Rough figures, taken from calculations and perturbed at random

approximate HSE06 run on zinc oxide, complex formed by a zinc self-interstitial and sulfur replacing oxygen finished: binding energy (positive if they attract) (Fermi level at the conduction band's bottom) = 0.21 eV
approximate HSE06 run on α-quartz silica (P3221), complex formed by an oxygen monovacancy and sulfur replacing oxygen finished: binding energy (positive if they attract) (S_O(0) + v_O(0) → S_O–v_O(0)) = 0.82 eV
approximate HSE06 run on zinc-blende Si0.5Ge0.5 (F-43m), complex formed by a fluorine interstitial and tin replacing germanium, alloy in an ordered configuration (remark: Sn_Ge(0) can rearrange into a lower defect; F_i can rearrange into a lower defect) finished: binding energy (positive if they attract) (Fermi level at the conduction band's bottom) = 0.04 eV
approximate HSE06 run on IGZO (P2/m), complex formed by lithium replacing zinc and aluminum replacing zinc, alloy in an ordered configuration finished: binding energy (positive if they attract) (Al_Zn(+1) + Li_Zn(0) → Al_Zn–Li_Zn(+1)) = -0.13 eV
approximate HSE06 run on silicon, complex formed by a substitutional sulfur impurity and a substitutional carbon impurity finished: binding energy (positive if they attract) (Fermi level at mid-gap) = 0.85 eV
approximate HSE06 run on bixbyite In2O3 (Ia-3), C on O's site next to interstitial F (remark: C_O–F_i(+2) can rearrange into a lower defect; the host may rearrange around C_O(+4); F_i can rearrange into a lower defect) finished: binding energy (positive if they attract) (C_O(+4) + F_i(-1) + e⁻ → C_O–F_i(+2)) = 2.17 eV
approximate HSE06 run on 4H-silicon carbide, complex formed by a silicon antisite on the carbon site and gallium replacing silicon (remark: Ga_Si–Si_C can rearrange into a lower defect) finished: binding energy (positive if they attract) (between neutral defects) = 0.72 eV
approximate HSE06 run on diamond (carbon), complex formed by a substitutional magnesium impurity and a substitutional boron impurity finished: binding energy (positive if they attract) (B_C(-1) + Mg_C(+1) → B_C–Mg_C(0)) = 1.76 eV
approximate HSE06 run on monoclinic hafnia (P21/c), complex formed by scandium replacing hafnium and lanthanum replacing hafnium (remark: the host may rearrange around La_Hf–Sc_Hf(+1); a lower state of La_Hf–Sc_Hf(+1) may be missing; the host may rearrange around La_Hf(+1)) finished: binding energy (positive if they attract) (La_Hf(+1) + Sc_Hf(0) → La_Hf–Sc_Hf(+1)) = 1.28 eV
approximate HSE06 run on cubic boron arsenide (F-43m), complex formed by a boron monovacancy and carbon replacing arsenic finished: binding energy (positive if they attract) (C_As(-1) + v_B(-2) → C_As–v_B(-3)) = -0.31 eV
approximate HSE06 run on sapphire (aluminum oxide), complex formed by magnesium replacing aluminum and calcium replacing aluminum (remark: the host may rearrange around Ca_Al–Mg_Al(+2)) finished: binding energy (positive if they attract) (Fermi level at the valence band's top) = 0.89 eV
approximate HSE06 run on gallium nitride, complex formed by silicon replacing gallium and silicon replacing gallium finished: binding energy (positive if they attract) (between neutral defects) = -0.98 eV